Approximate values from a learned model for materials that may not exist (not calculations):

Q: What does ML-r2SCAN with HSE06 band edges give for the PdGa/GaN(000-1) interface (remark: this method failed a lab check)?
A: The electron barrier is 1.5 eV.